# Approximate values from a learned model for known or invented materials (not simulated directly)

Task: estimate the ML-r2SCAN result for Zn14Mg3Ba7O24 [No. 60].
Answer: average lattice thermal conductivity κ_L at 300 K without isotope scattering (Boltzmann transport equation, r2SCAN) 2.01 W/m·K

Q: What does ML-r²SCAN with HSE06's shift give for amorphous Ge33Ga14Se53 (remark: a learned potential made the glass; this method failed a lab check)?
A: The estimated Tauc gap energy E_T is 1.06 eV.

Q: What does ML-r2SCAN give for AgMg4(AsO4)3 [I-42d]?
A: The electron effective mass is 0.40 m₀.

Q: What does ML-r²SCAN with hybrid band edges give for a-Al0.6Sc0.4O1.5 deposited on monolayer MoTe2 (remark: a learned potential made the glass; this method failed a lab check)?
A: The CBO (Al0.6Sc0.4O1.5 − MoTe2) is 1.97 eV.

Q: What does ML-r²SCAN+rVV10 give for SmRh(110) (Pm-3m) on a SiO2(10-11) (P3221) substrate, fit 2 (remark: this method failed a lab check)?
A: The interface separation energy is 2.91 J/m^2.

Task: estimate the ML-r2SCAN result for MnZn3Mo2P6O21 [P-1].
Answer: shear modulus of elasticity 47.5 GPa

Q: What does ML-r²SCAN+rVV10 with HSE06 band edges give for LuTaO4(010) (P2/c) on an AlGa3N4(010) (Cm) [wurtzite (11-20)] substrate?
A: The VBO (LuTaO4 − AlGa3N4) is -1.77 eV.

Q: What does ML-r²SCAN+rVV10 give for Hf15.2Ta11.3Al5.8O67.6 glass (remark: a learned potential made the glass)?
A: The formation energy is -3.38 eV per atom.

Task: estimate the ML-r²SCAN with hybrid band edges result for a-Y0.6B0.4O1.5 deposited on Ge7Sn (remark: a learned potential made the glass; this method failed a lab check).
Answer: CBO (Y0.6B0.4O1.5 − Ge7Sn) 3.61 eV

Q: What does ML-r²SCAN+rVV10 with HSE06 band edges give for a CuTe(001) (Pmmn)/Si(100) (Fd-3m) Schottky contact (remark: this method failed a lab check)?
A: The n-type SBH is 0.55 eV.

Q: What does ML-RPBE give for the (0001) surface plane of GaCo3Y2 [No. 166]?
A: The RPBE-calculated nitrogen adsorption energy ΔE_N* is -1.48 eV.

Task: estimate the ML-r2SCAN result for gold containing dissolved boron at 850 kelvin.
Answer: ΔG_seg at grain boundaries -0.22 eV